Values estimated by a neural network for possibly hypothetical materials.

Calculations on 1L GeS in contact with Cu (110) with ML-r2SCAN+rVV10 yield an unrelaxed work of separation W_sep of 1.7 J m⁻².